Estimated by a model fitted to DFT

ML-predicted r²SCAN+rVV10 gives Fm-3m Ir2P(111) on Pnma SrZnO2(001) (remark: this method failed a lab check: work of separation) a W_sep of 1.6 J m-2.

ML-predicted r²SCAN+rVV10 gives hexagonal Re(10-10)/cubic TaN(100) a W_sep of 3.8 J m-2.

ML-predicted r²SCAN+rVV10 predicts that antiperovskite Na3OCl(100)/orthorhombic AlO2H(100) has a W_sep of 1.1 J m-2.

ML-predicted r²SCAN+rVV10 predicts that P-3m1 Ta2C(01-11) on P63/mmc Ti2AlN(10-10) has a W_sep of 2.2 J m-2.

ML-predicted r²SCAN+rVV10 gives Ama2 Sr2SnS4(100) on P42/nmc HfO2(001) a W_sep of 0.6 J m-2.

ML-predicted r²SCAN+rVV10 gives orthorhombic LiC(011)/orthorhombic Sr2SnS4(100) a W_sep of 0.5 J m-2.

ML-predicted r²SCAN+rVV10 gives tetragonal Ta2Ni(211)/rhombohedral Ni3C(11-23) a W_sep of 5.9 J m-2.

ML-predicted r²SCAN+rVV10 gives cubic La(100)/FeB-type ZrGe(010) a W_sep of 2.3 J m-2.